# Learned estimates of DFT results for materials that may not exist

We ran ML-r2SCAN on ZnCuNi [C2/m] and found that its real dielectric function ε_1(633 nm) is -7.8.